{"formula": "CuAlSe2(103)/Nb2O5(100) stack", "xc": "ML-r2SCAN+rVV10", "remark": "this method failed a lab check", "work of separation W_sep [J m⁻²]": 0.80}
{"formula": "Cu(100)/BiGaO3(100) stack, lattice match 2", "xc": "ML-r2SCAN+rVV10", "remark": "this method failed a lab check", "work of separation W_sep [J m⁻²]": 1.23}
{"formula": "K2Te(111)/BaSi2O5(100) stack", "xc": "ML-r2SCAN+rVV10", "remark": "this method failed a lab check", "work of separation W_sep [J m⁻²]": 0.55}
{"formula": "F-43m LuNiSb(110) on P-43m Cu3VS4(110)", "xc": "ML-r2SCAN+rVV10", "remark": "this method failed a lab check", "work of separation W_sep [J m⁻²]": 1.56}
{"formula": "Na3P(0001)/InSb(111)A stack", "xc": "ML-r2SCAN+rVV10", "remark": "this method failed a lab check", "work of separation W_sep [J m⁻²]": 0.84}
{"formula": "rhombohedral GeTe(11-20)/BaO(100) stack", "xc": "ML-r2SCAN+rVV10", "remark": "this method failed a lab check", "work of separation W_sep [J m⁻²]": 0.54}
{"formula": "ErMg(110)/InAs(110) stack", "xc": "ML-r2SCAN+rVV10", "remark": "this method failed a lab check", "work of separation W_sep [J m⁻²]": 2.01}
{"formula": "Al(110)/Cu2ZnSnS4(100) stack", "xc": "ML-r2SCAN+rVV10", "remark": "this method failed a lab check", "work of separation W_sep [J m⁻²]": 1.43}
{"formula": "PtIn2(110)/AlGaAs2(100) [zincblende (110)] stack", "xc": "ML-r2SCAN+rVV10", "remark": "this method failed a lab check", "work of separation W_sep [J m⁻²]": 1.36}
{"formula": "t-HfO2(101)/TeO3(01-12) stack", "xc": "ML-r2SCAN+rVV10", "remark": "this method failed a lab check", "work of separation W_sep [J m⁻²]": 1.90}
{"formula": "Fm-3m CaF2(111) on Pmmn Cu3Al(001)", "xc": "ML-r2SCAN+rVV10", "remark": "this method failed a lab check", "work of separation W_sep [J m⁻²]": 0.67}
{"formula": "AlInN2(100) [wurtzite (11-20)]/NiF2(110) stack", "xc": "ML-r2SCAN+rVV10", "remark": "this method failed a lab check", "work of separation W_sep [J m⁻²]": 1.79}
{"formula": "SrO(100)/Zn3Mo2O9(101) stack", "xc": "ML-r2SCAN+rVV10", "remark": "this method failed a lab check", "work of separation W_sep [J m⁻²]": 0.92}
{"formula": "PbTi3O7(001)/Ru(10-11) stack, lattice match 3", "xc": "ML-r2SCAN+rVV10", "remark": "this method failed a lab check", "work of separation W_sep [J m⁻²]": 1.99}
{"formula": "NiWO4(010)/MgRh2O4(111) stack", "xc": "ML-r2SCAN+rVV10", "remark": "this method failed a lab check", "work of separation W_sep [J m⁻²]": 1.65}
{"formula": "P-4m2 CdZnTe2(100) [zincblende (110)] on F-43m ZnS(110)", "xc": "ML-r2SCAN+rVV10", "remark": "this method failed a lab check", "work of separation W_sep [J m⁻²]": 0.25}
{"formula": "MgF2(100)/CdCN2(01-12) stack", "xc": "ML-r2SCAN+rVV10", "remark": "this method failed a lab check", "work of separation W_sep [J m⁻²]": 0.51}
{"formula": "K(110)/NdSe2(100) stack", "xc": "ML-r2SCAN+rVV10", "remark": "this method failed a lab check", "work of separation W_sep [J m⁻²]": 0.75}
{"formula": "cubic HfO2(111)/PrMg2(111) stack", "xc": "ML-r2SCAN+rVV10", "remark": "this method failed a lab check", "work of separation W_sep [J m⁻²]": 1.52}
{"formula": "Pm-3m ScAl3(100) on F-43m ScNiBi(110)", "xc": "ML-r2SCAN+rVV10", "remark": "this method failed a lab check", "work of separation W_sep [J m⁻²]": 2.14}
{"formula": "TaNi2(110)/AgInSe2(110) stack", "xc": "ML-r2SCAN+rVV10", "remark": "this method failed a lab check", "work of separation W_sep [J m⁻²]": 2.05}
{"formula": "Zr2InN(0001)/Fe(110) stack", "xc": "ML-r2SCAN+rVV10", "remark": "this method failed a lab check", "work of separation W_sep [J m⁻²]": 4.67}
{"formula": "SrPd5(10-10)/K2S3(110) stack, lattice match 2", "xc": "ML-r2SCAN+rVV10", "remark": "this method failed a lab check", "work of separation W_sep [J m⁻²]": 1.49}
{"formula": "P63/mmc Ti(0001) on Pnna GeAsSe(001)", "xc": "ML-r2SCAN+rVV10", "remark": "this method failed a lab check", "work of separation W_sep [J m⁻²]": 2.86}
{"formula": "Ag2MoO4(110)/Zn2SnO4(010) [spinel (110)] stack", "xc": "ML-r2SCAN+rVV10", "remark": "this method failed a lab check", "work of separation W_sep [J m⁻²]": 1.45}
{"formula": "BaPd(111)/CuSe2(010) stack", "xc": "ML-r2SCAN+rVV10", "remark": "this method failed a lab check", "work of separation W_sep [J m⁻²]": 2.00}
{"formula": "HfB12(110)/AgCl(100) stack", "xc": "ML-r2SCAN+rVV10", "remark": "this method failed a lab check", "work of separation W_sep [J m⁻²]": 1.49}
{"formula": "P4/nmm TmOI(001) on Cmce BaB2Se6(001), fit 2", "xc": "ML-r2SCAN+rVV10", "remark": "this method failed a lab check", "work of separation W_sep [J m⁻²]": 0.19}
{"formula": "Fm-3m Cu(111) on Fm-3m BaSe(100)", "xc": "ML-r2SCAN+rVV10", "remark": "this method failed a lab check", "work of separation W_sep [J m⁻²]": 0.91}
{"formula": "Cmcm ScSi(010) on Fm-3m CoSi2(111), fit 3", "xc": "ML-r2SCAN+rVV10", "remark": "this method failed a lab check", "work of separation W_sep [J m⁻²]": 2.46}
{"formula": "Pmn21 Cu2MgSiS4(010) on Pm-3n V3Sb(110)", "xc": "ML-r2SCAN+rVV10", "remark": "this method failed a lab check", "work of separation W_sep [J m⁻²]": 3.03}
{"formula": "TiGe2(111)/CuGaS2(101) stack", "xc": "ML-r2SCAN+rVV10", "remark": "this method failed a lab check", "work of separation W_sep [J m⁻²]": 0.93}